# ML estimates for real and hypothetical materials (not calculations)

orthorhombic RaPb₂Se₃ [#71], missing radium atom (v_Ra), in the growth limit that most favours this defect by ML-r2SCAN+rVV10 with HSE06 band edges (remark: further charges may be stable) => formation energy with Fermi level in mid gap 0.07 eV
Ni₃Se₂(11-20)/InGaO₃(0001) by ML-r2SCAN+rVV10 with HSE06 band edges (remark: this method failed a lab check) => electron barrier 0.04 eV
orthorhombic La₃Sb₂Se [#70], (100) surface plane by ML-DFT-r2SCAN => surface energy 0.54 J/m2
orthorhombic BaZrTe₃ [#62] by ML-r2SCAN+rVV10 => mean lattice thermal conductivity with one isotope of each element at 300 K by the Boltzmann equation in r2SCAN 1.13 W/(m K)
monoclinic zinc pyroarsenate [#14] by ML-DFT-r2SCAN => energy of formation -1.43 eV/atom
stannite-type copper magnesium tin sulfide, (102) surface plane, from the bulk band edges by ML-DFT-HSE06 => ionization energy 6.04 eV
tetragonal Mo₅P₃ [#140], molybdenum diffusion via vacancies, path: the easiest by ML-r2SCAN on a learned potential's paths => migration barrier 2.26 eV
two-layer Ge₂CrSe₄ slab by ML-r2SCAN+rVV10 (remark: this method failed a lab check) => work of separation 0.322 J/m²
rhombohedral LiSr₃SbO₆ [#167] by ML-DFT-HSE06 => electronic permittivity 3.30
orthorhombic Ag₃Sb₂Si₃P₆ [#61], temperature: 300 by ML-DFT-r2SCAN => mean lattice thermal conductivity with one isotope of each element at 300 K by the Boltzmann equation in r2SCAN 0.85 W/(m K)
CoC4 [P42/nmc], (001) surface by ML-DFT-r2SCAN => work function 5.01 eV
monoclinic Li₂RuPtO₆ [#7] by ML-DFT-r2SCAN => shear modulus 65 GPa